film of pentaniobium trisilicide on Cd$_{2}$SeTe(110) by ML-r2SCAN with HSE06 band edges (remark: this method failed a lab check) => n-SBH -0.24 eV
Mg2Au on Si(111), with segregated Sn by ML-r2SCAN with HSE06 band edges (remark: this method failed a lab check) => n-SBH 0.59 eV
Ti4P3 on O-terminated diamond(111) by ML-r2SCAN with HSE06 band edges (remark: this method failed a lab check) => n-SBH 3.29 eV
film of yttrium dihydride on zinc oxide (000$\bar{1}$) by ML-r2SCAN with HSE06 band edges (remark: this method failed a lab check) => n-SBH 0.09 eV
film of TiOs on O-terminated diamond(111) by ML-r2SCAN with HSE06 band edges (remark: this method failed a lab check) => n-SBH 3.66 eV
film of Er$_{2}$Pt on AlGaAs$_{2}$(001) by ML-r2SCAN with HSE06 band edges (remark: this method failed a lab check; 4f levels left out) => n-SBH 0.50 eV
PtCoO2 on ZnTe(001) by ML-r2SCAN with HSE06 band edges (remark: this method failed a lab check) => n-SBH 1.69 eV
film of YGa$_{2}$ on Ga$_{2}$AsP(110) by ML-r2SCAN with HSE06 band edges (remark: this method failed a lab check) => n-SBH 0.96 eV
film of nickel on silicon(110) by ML-r2SCAN with HSE06 band edges (remark: this method failed a lab check) => n-SBH 0.54 eV
film of Ti$_{3}$Ir on aluminum arsenide (110) by ML-r2SCAN with HSE06 band edges (remark: this method failed a lab check) => n-SBH 0.64 eV
film of vanadium nitride on zinc oxide (10$\bar{1}$0) by ML-r2SCAN with HSE06 band edges (remark: this method failed a lab check) => n-SBH -0.07 eV
film of molybdenum on 3C-SiC(001) by ML-r2SCAN with HSE06 band edges (remark: this method failed a lab check) => n-SBH 0.51 eV